Machine-learned estimates follow: all values approximate what the named method would give, and none is a calculation or measurement. Some random noise has been added.

As for the fluorine–arsenic complex (F$_{i}$–As$_{Si}$) in zinc-blende SiGe (long-range-ordered alloy), the pair binding energy (neutral pair from neutral constituents, isolated defects minus complex) with ML-estimated hybrid DFT (HSE06) comes out at 1.6 eV.
The ML-estimated hybrid DFT (HSE06) data give the association energy (energy released on pairing) for neutral defects for Ga on Ge's site next to Li on Ge's site in diamond-cubic Ge (Fd-3m) as 0.79 eV.
Modelling N occupying one Se site in the first coordination shell of P at a site normally held by Mo in single-layer MoSe₂ with ML-estimated hybrid DFT (HSE06), one finds that the pair stabilization energy (energy saved by combining two neutral defects into a neutral complex) is 1.3 eV.
We report the ML-estimated DFT (r2SCAN) interface segregation energy (referenced to the dopant inside the semiconductor, negative if the best interface site attracts it) for an interstitial Pd atom in the interfacial region of PtGe/Si (111) (remark: an idealized interface) as -1.1 eV.
If ML-estimated hybrid DFT (HSE06) is used for the iron-tantalum pair (Feᵢ–Taᵢ) in HfZrO₄ (Pc, an ordered alloy), the resulting binding energy (positive if they attract) (between neutral defects) is 0.1 eV.
Estimated binding energy (positive if they attract) (between neutral defects) for a pair made of a missing Ti atom and a Cl-on-O substitution in anatase titanium(IV) oxide (ML-estimated hybrid DFT (HSE06)): about 5.3 eV.
The short answer is that the ML-estimated hybrid DFT (HSE06) total cluster binding energy for a vacancy decorated with three Sn and one Ga on adjacent substitutional sites in silicon-I (remark: all defects neutral) is 3.94 eV.
Method: ML-estimated DFT (r2SCAN); property: bulk-to-interface transfer energy (dopant energy at the best interface site minus that in the semiconductor); structure: one Zn atom in an interstitial position where Ni₃Si meets Ge (110) (remark: an idealized interface); value: -2.3 eV.
When a single Cr interstitial at the interface of Er on Si (110) (remark: an idealized interface) is treated with ML-estimated DFT (r2SCAN), the interface segregation energy (referenced to the dopant inside the semiconductor, negative if the best interface site attracts it) is -2.2 eV.
Modelling Sc-terminated ScB₂ (0001) coated with Cu (111), with 0.14 ML of Ti at the boundary (remark: not checked against measurements) with ML-estimated DFT (r2SCAN), one finds that the work of separation (relaxed separated slabs minus the joined interface, per unit area, with the impurity on its preferred side) is 3.3 J/m^2.
The short answer is that the ML-estimated hybrid DFT (HSE06) complex binding energy (positive = bound) for neutral pair from neutral constituents for the Ag_Y–Al_i pair in C-type yttrium(III) oxide is 6.99 eV.
For Sb substituting for Si at the interface between Pt₇Cu (relaxed from COD 9017665) and SiGe (110) (remark: an idealized interface), ML-estimated DFT (r2SCAN) gives the interfacial segregation energy (energy at the preferred interface site, taking the semiconductor interior as zero) as -0.88 eV.
For single-layer MoS₂ with Br on the S sublattice sitting right next to Co on the Mo sublattice, the pair binding strength (energy by which the neutral pair lies below its separate neutral constituents) expected from ML-estimated hybrid DFT (HSE06) is 2.9 eV.
ML-estimated hybrid DFT (HSE06) puts the Eb (neutral defects, energy cost of separating the pair) for a substitutional Pt atom complexed with Au in an interstitial position in diamond-cubic Ge (Fd-3m) at 1.0 eV.
The overall binding energy for the AsS3V complex in Ge (remark: all defects neutral), according to ML-estimated hybrid DFT (HSE06), is 7.9 eV.
For the binding energy (positive if they attract) (between neutral defects) of N_i-Cu_i in C-type scandium sesquioxide, ML-estimated hybrid DFT (HSE06) yields 4.4 eV.
The ML-estimated hybrid DFT (HSE06) result for the binding energy (positive if they attract) (between neutral defects) of a complex of Pd substituting for Hf and a Hf interstitial in monoclinic hafnium(IV) oxide (P2$_1$/c, No. 14) is about 9.1 eV.
